Estimates for ideal, clean interfaces

compound	method	remark	result
Pm-3m TmTl(110) on P42/n Zr3Si(100)	ML-r²SCAN+rVV10	-	work of separation per unit area 2.55 J/m2
copper(001) bonded to B-type pentoxide-type tantalum pentoxide (100)	ML-r²SCAN+rVV10	this method failed a lab check: a work of adhesion's change between two substrates	interface separation energy 1 J/m2
YGa₂(0001) [P6/mmm]/Ru₂Si(100) [Pnma]	ML-r²SCAN+rVV10	-	work of separation per unit area 4.25 J/m2
Ta₂Ni(101) [I4/mcm]/indium(101) [I4/mmm]	ML-r²SCAN+rVV10	-	work of separation per unit area 3 J/m2
bismuth(0001) bonded to B-type pentoxide-type tantalum pentoxide (100)	ML-r²SCAN+rVV10	this method failed a lab check: a work of adhesion's change between two substrates	interface separation energy 0.33 J/m2
nickel disilicide (111) [Fm3̄m]/yttrium diboride (101̄1) [P6/mmm]	ML-r²SCAN+rVV10	-	work of separation per unit area 2.28 J/m2
YCu₅(0001) [P6/mmm]/titanium(0001) [P6₃/mmc]	ML-r²SCAN+rVV10	-	work of separation per unit area 4.23 J/m2
Si₂CN₄(100) [Aea2]/strontium telluride (100) [Fm3̄m]	ML-r²SCAN+rVV10	-	work of separation per unit area 0.73 J/m2